ML-GGA-PBEsol predicts that Y4NiIn3 [I4/mmm, No. 139] has an average volume per atom of 23.9 Å³ per atom.

ML-GGA-PBEsol gives V7Te3AuS2 [P6_3/mmc, No. 194] an average volume per atom of 17.0 Å³ per atom.